Learned estimates of DFT results for possibly hypothetical materials (not first-principles results):

crystal; symmetry; theory; result
Ca2GaAl; Amm2; ML-r2SCAN; real part of the dielectric constant at a wavelength of 633 nm -6.3
CuTbS2; P21/c, #14; ML-r²SCAN shifted to the HSE06 gap; long-wavelength refractive index 2.79
CdBa3Si2Te9; P-1, #2; ML-r²SCAN+rVV10; estimated minimum direct band gap 1.13 eV
Na2LiRhH6; P-3m1; ML-r2SCAN; electron effective mass in the ab plane 0.65 m_e